Machine-learning estimates, not calculations

{"formula": "polar orthorhombic HfO2", "case": "In at a Hf site paired with a Be atom at an interstitial site", "xc": "ML-estimated HSE06", "remark": "shallow levels aren't counted", "location of ε(+1/-1) above the valence band edge [eV]": 4.56}
{"formula": "wurtzite GaN", "case": "Cl on N's site next to interstitial Be", "xc": "estimated HSE06", "energy gain upon Cl_N(+2) + Be_i(+2) → Cl_N–Be_i(+4) [eV]": -1.74}